Task: estimate the ML-r2SCAN result for hafnium oxide with a crystalline hafnium nitride overlayer (remark: a learned potential made the glass).
Answer: unrelaxed interfacial separation energy per unit area 2.78 J m⁻²

Q: What does ML-r2SCAN give for hafnium oxide with a Pt3Fe overlayer (remark: a learned potential made the glass)?
A: The unrelaxed interfacial separation energy per unit area is 1.69 J m⁻².

Task: estimate the ML-r2SCAN result for crystalline RuW on amorphous SiO2 (remark: a learned potential made the glass).
Answer: unrelaxed interfacial separation energy per unit area 1.52 J m⁻²

Task: estimate the ML-r2SCAN result for crystalline TiYC2 on amorphous HfO2 (remark: a learned potential made the glass).
Answer: unrelaxed interfacial separation energy per unit area 3.53 J m⁻²

Q: What does ML-r2SCAN give for zirconia with a MoSb overlayer (remark: a learned potential made the glass)?
A: The unrelaxed interfacial separation energy per unit area is 0.37 J m⁻².

Task: estimate the ML-r2SCAN result for alumina with a MgMo overlayer, with 4.5 O/nm² at the interface (remark: a learned potential made the glass).
Answer: unrelaxed interfacial separation energy per unit area 2.54 J m⁻²

Task: estimate the ML-r2SCAN result for silica with a W3Nb overlayer (remark: a learned potential made the glass).
Answer: unrelaxed interfacial separation energy per unit area 2.12 J m⁻²

Task: estimate the ML-r2SCAN result for alumina with a SbV overlayer (remark: a learned potential made the glass).
Answer: unrelaxed interfacial separation energy per unit area 0.28 J m⁻²

Task: estimate the ML-r2SCAN result for ReCo on amorphous ZrO2 (remark: a learned potential made the glass).
Answer: unrelaxed interfacial separation energy per unit area 2.61 J m⁻²

Task: estimate the ML-r2SCAN result for alumina with a chromium nitride overlayer (remark: a learned potential made the glass).
Answer: unrelaxed interfacial separation energy per unit area 1.63 J m⁻²

Task: estimate the ML-r2SCAN result for CaTi on amorphous ZrO2 with 7 O/nm² between them (remark: a learned potential made the glass).
Answer: unrelaxed interfacial separation energy per unit area 3.54 J m⁻²

Q: What does ML-r2SCAN give for alumina with a W3Ti overlayer (remark: a learned potential made the glass)?
A: The unrelaxed interfacial separation energy per unit area is 2.98 J m⁻².